Values estimated by a neural network.

* VPd2 on AlGaSb2(001): ML-r²SCAN interface energy -0.2 J/m^2
* Cu1 K1 Na1 O4 Si1 [Pbca, no. 61]: ML-r2SCAN+U and PBEsol+U ε_∞ 3.2
* Cr1 Ga3 Te6 [P21/m, no. 11], (10-1) surface plane: ML-RPBE RPBE ΔE_ads(*N) 1.5 eV
* In0.6875Ga0.3125As0.875Sb0.125/InxGa1−xAs (x = 0.9375) heterojunction, (001) orientation, at the in-plane lattice constant of InAs: ML-HSE06 + SOC (remark: this method failed a lab check) conduction band offset of In0.9375Ga0.0625As with respect to In0.6875Ga0.3125As0.875Sb0.125 0.0 eV
* pyrochlore neodymium dititanate: ML-r²SCAN static relative permittivity 179
* Al5 Ge5 V2 [Cmcm, no. 63], (001) surface plane: ML-r²SCAN surface energy σ 1.0 J/m^2
* CaF2(111)/Ba2MgWO6(110) stack: ML-r2SCAN+rVV10 with HSE06 band edges valence band offset of CaF2 with respect to Ba2MgWO6 -2.8 eV
* CrIn2Fe2F15 [Cmmm]: ML-r2SCAN+U (remark: without LO-TO splitting) top zone-centre optical mode 662 cm^-1